* single-layer ZrS2 on a Cd(10-10) electrode: ML-r2SCAN+rVV10 unrelaxed work of separation 0.52 J/m²
* single-layer WSSe (Se side down) on a CoSi2(111) electrode: ML-r2SCAN+rVV10 unrelaxed work of separation 0.37 J/m²
* monolayer GaS on RhTe2: ML-r2SCAN+rVV10 unrelaxed work of separation 0.24 J/m²
* single-layer α-In2Se3 (octahedral In down) on a PtTe2 electrode: ML-r2SCAN+rVV10 unrelaxed work of separation 0.35 J/m²